## Na(110) on TiAl-ended Ti3AlN(111) (antiperovskite structure)
ML-r²SCAN+rVV10 results
remark: this method failed a lab check
interfacial work of separation: 1.36 J/m2

## TiAl-ended Ti$_{3}$AlN(001) (antiperovskite type) covered by Ir(111)
ML-r²SCAN+rVV10 results
remark: this method failed a lab check
interfacial work of separation: 5.17 J/m2

## Mg(0001) on In2O3(110) (bixbyite structure)
ML-r²SCAN+rVV10 results
remark: this method failed a lab check
interfacial work of separation: 2.02 J/m2

## Sn-ended CaSnO$_{3}$(010) (orthorhombic perovskite type) covered by Os(0001)
ML-r²SCAN+rVV10 results
remark: this method failed a lab check
interfacial work of separation: 2.44 J/m2

## Ni(001) on Si2N2O(010) (sinoite structure)
ML-r²SCAN+rVV10 results
remark: this method failed a lab check
interfacial work of separation: 2.62 J/m2

## CaO(110) (rock salt type) covered by TiN(001)
ML-r²SCAN+rVV10 results
remark: this method failed a lab check
interfacial work of separation: 1.27 J/m2

## B-ended ZrB$_{2}$(0001) (aluminium diboride type) covered by Ni(001)
ML-r²SCAN+rVV10 results
remark: this method failed a lab check
interfacial work of separation: 5.64 J/m2

## NiGe(011) (MnP type) covered by Ni(001)
ML-r²SCAN+rVV10 results
remark: this method failed a lab check
interfacial work of separation: 3.33 J/m2

## Cd(0001) on Mo2N(100) (anti-anatase structure)
ML-r²SCAN+rVV10 results
remark: this method failed a lab check
interfacial work of separation: 1.88 J/m2

## Si$_{2}$N$_{2}$O(110) (sinoite type) covered by Ag(111)
ML-r²SCAN+rVV10 results
remark: this method failed a lab check
interfacial work of separation: 1.19 J/m2

## Sn(100) on NaTaO3(010) (orthorhombic perovskite structure)
ML-r²SCAN+rVV10 results
remark: this method failed a lab check
interfacial work of separation: 0.42 J/m2

## TiO$_{2}$(001) (anatase structure) covered by Cu(001)
ML-r²SCAN+rVV10 results
remark: this method failed a lab check
interfacial work of separation: 1.20 J/m2

## Ta(110) on RhSi(001) (FeSi structure)
ML-r²SCAN+rVV10 results
remark: this method failed a lab check
interfacial work of separation: 4.32 J/m2

## CaTiO$_{3}$(100) (orthorhombic perovskite type) covered by Pb(111)
ML-r²SCAN+rVV10 results
remark: this method failed a lab check
interfacial work of separation: 0.48 J/m2

## MgTiO$_{3}$(0001) (ilmenite type) covered by Os(0001)
ML-r²SCAN+rVV10 results
remark: this method failed a lab check
interfacial work of separation: 0.85 J/m2

## La(111) on BeAl2O4(100) (olivine structure)
ML-r²SCAN+rVV10 results
remark: this method failed a lab check
interfacial work of separation: 2.03 J/m2

## Sb(0001) on V-ended V3Si(111) (A15 structure)
ML-r²SCAN+rVV10 results
remark: this method failed a lab check
interfacial work of separation: 2.24 J/m2

## BeO(10$\bar{1}$0) (wurtzite type) covered by Ir(001)
ML-r²SCAN+rVV10 results
remark: this method failed a lab check
interfacial work of separation: 1.03 J/m2

## RuAl(110) on V-ended SrVO3(001) (cubic perovskite structure)
ML-r²SCAN+rVV10 results
remark: this method failed a lab check
interfacial work of separation: 2.18 J/m2

## Y$_{2}$O$_{3}$(110) (bixbyite type) covered by Cu(001)
ML-r²SCAN+rVV10 results
remark: this method failed a lab check
interfacial work of separation: 1.22 J/m2

## Sc$_{2}$Si$_{2}$O$_{7}$(110) (thortveitite type) covered by CuPd(110)
ML-r²SCAN+rVV10 results
remark: this method failed a lab check
interfacial work of separation: 0.90 J/m2

## Hf-ended SrHfO$_{3}$(010) (orthorhombic perovskite type) covered by Pd(001)
ML-r²SCAN+rVV10 results
remark: this method failed a lab check
interfacial work of separation: 1.53 J/m2

## Pd$_{2}$Si(10$\bar{1}$1) (Fe2P type) covered by In(101)
ML-r²SCAN+rVV10 results
remark: this method failed a lab check
interfacial work of separation: 1.91 J/m2

## AlF$_{3}$(11$\bar{2}$0) (rhombohedral trifluoride type) covered by K(110)
ML-r²SCAN+rVV10 results
remark: this method failed a lab check
interfacial work of separation: 0.52 J/m2

## LiYF$_{4}$(101) (scheelite type) covered by Rh(111)
ML-r²SCAN+rVV10 results
remark: this method failed a lab check
interfacial work of separation: 0.54 J/m2

## CeO$_{2}$(110) (fluorite type) covered by In(101)
ML-r²SCAN+rVV10 results
remark: this method failed a lab check
interfacial work of separation: 1.28 J/m2

## LiYF$_{4}$(112) (scheelite type) covered by Ga(010)
ML-r²SCAN+rVV10 results
remark: this method failed a lab check
interfacial work of separation: 0.32 J/m2

## Mo-ended Mo$_{3}$Si(001) (A15 type) covered by Cd(0001)
ML-r²SCAN+rVV10 results
remark: this method failed a lab check
interfacial work of separation: 2.20 J/m2

## Ti-ended Ti$_{5}$Si$_{3}$(10$\bar{1}$1) (Mn5Si3 type) covered by CuPd(110)
ML-r²SCAN+rVV10 results
remark: this method failed a lab check
interfacial work of separation: 4.02 J/m2

## Zr-ended SrZrO$_{3}$(101) (orthorhombic perovskite type) covered by Ba(110)
ML-r²SCAN+rVV10 results
remark: this method failed a lab check
interfacial work of separation: 1.29 J/m2

## HfO$_{2}$(100) (polar orthorhombic hafnia structure) covered by Zn(0001)
ML-r²SCAN+rVV10 results
remark: this method failed a lab check
interfacial work of separation: 0.53 J/m2

## TaN(11$\bar{2}$0) (ε-TaN structure) covered by Pt(001)
ML-r²SCAN+rVV10 results
remark: this method failed a lab check
interfacial work of separation: 2.90 J/m2